Estimates, from a fitted model

Columns: ML-estimated band gap [electron volts]; ML-estimated enthalpy of formation [eV/atom]; ML-estimated modulus of rigidity [GPa]; ML-estimated thermal conductivity [W/(m K)]; ML-estimated volume modulus [GPa]
Li2MgGeS4 | 3.43 -1.22 18.4 4.25 43.9
CsCe1.2Tb0.8CuSe4 | 1.38 -1.75 19.5 0.83 37.5
Si3PbO7 | 4.97 -2.76 42.5 2.32 65
Sr0.95Eu0.05FBiS2 | 1.01 -1.91 26.5 1.37 54
Tl2Cr0.8Fe0.2P2S7 | 1.52 -0.53 10.9 0.83 23.8
potassium germanium iodide | 1.85 -0.85 6.2 0.464 12.6
HoNi0.8832Pd0.0368Sb | 0.14 -0.98 58 2.64 99
Ba2FeBrO3 | 2.33 -2.57 28.2 2.79 61
BaBi2S4 | 1.32 -0.92 18.5 0.68 31.0
P2_1/c Tl2SeI6 | 1.23 -0.27 6.9 0.416 16.4
Ga(KTe)3 | 2.23 -1.02 7.5 0.81 14.6
Cs3Sb1.9Bi0.1Cl9 | 2.89 -1.59 7.4 0.365 13.5
Cu2RuS4 | 0.57 -0.37 26.1 4.15 72
Hf0.09Ti0.91O2 | 3.16 -3.30 90 4.07 192
Na2H2RuO5 | 1.80 -1.33 17.6 2.20 31.9
Pt2.75Au0.25F8 | 1.26 -1.23 15.1 1.98 43.5
TeS | 1.38 0.00 12.4 1.91 17.0
SrTi0.8Hf0.2O3 | 3.28 -3.50 104 4.84 164
CuSbPdSe3 | 0.70 -0.31 18.4 0.99 47.4
CuAl0.3Ga0.7Te2 | 1.46 -0.39 24.9 3.85 52
Sr2.4Ba0.6Bi1.06Cl0.97O0.05 | 0.45 -1.47 16.7 0.58 29.9
BaCdSnSe4 | 2.22 -1.08 14.8 0.72 27.5
Al0.5B0.5N | 6.08 -1.38 179 46.7 255
Cs2SnI5.7Br0.3 | 1.27 -1.09 5.2 0.379 10.4
F-43m In0.68Al0.32P | 2.15 -0.48 38.0 13.6 76
GaSb0.56As0.44 | 0.76 -0.29 39.2 11.3 65
TiGeO4 | 3.48 -2.60 97 4.97 215
Rb2NaInF6 | 7.64 -3.01 23.8 2.07 40.2
Si0.9Ge0.1O2 | 7.74 -3.02 41.7 4.06 45.1
DyTlO2 | 2.63 -2.61 38.2 1.84 89
LaTl2As2S7 | 2.03 -0.68 13.5 0.60 26.7
Ba0.86Mn0.14O | 2.80 -2.74 34.9 1.12 75